Output of a DFT surrogate for known or invented materials

When a (0001)-oriented rhombohedral CdGeTe₃ surface (space group R3̄, No. 148) is calculated with ML-r²SCAN+rVV10, the ionization energy is 5.40 eV.
When a (121)-oriented orthorhombic Al₄GeC₄ surface (space group Pnnm, No. 58) is calculated with ML-PBEsol, the ionization energy is 4.36 eV.
When a (001)-oriented triclinic C₁₄H₁₄N₂O surface (space group P1̄, No. 2) is calculated with ML-r2SCAN, the ionization energy is 5.08 eV.
We ran ML-r2SCAN on a (112̄0)-oriented trigonal Sr₃Fe₂SnGe₃O₁₄ surface (space group P321, No. 150) and found that its ionization energy is 5.41 eV.
When the (102) surface of Ag3SCl (space group P21) is calculated with ML-r²SCAN+D4, the ionization energy is 5.83 eV.
When a (101)-oriented orthorhombic ScIrS₃ surface (space group Pnma, No. 62) is calculated with ML-r2SCAN, the ionization energy is 5.21 eV.
When a (010)-oriented monoclinic KGa₃Cl₈ surface (space group P2/c, No. 13) is calculated with ML-r²SCAN+rVV10, the ionization energy is 7.36 eV.
When a (101)-oriented orthorhombic La₃NS₃ surface (space group Pnma, No. 62) is calculated with ML-r2SCAN, the ionization energy is 4.96 eV.
We ran ML-r2SCAN on a (210)-oriented orthorhombic CsAlH₄ surface (space group Pnma, No. 62) and found that its ionization energy is 6.64 eV.
We ran ML-r2SCAN on the (010) surface of Cs2SrTe2 (space group Ibam) and found that its ionization energy is 3.96 eV.
When a (102̄)-oriented monoclinic Re₂O₇ surface (space group P2₁/c, No. 14) is calculated with ML-r2SCAN, the ionization energy is 9.21 eV.
We ran ML-r²SCAN+rVV10 on the (120) surface of Pb2CdS3 (space group C2/m) and found that its ionization energy is 4.83 eV.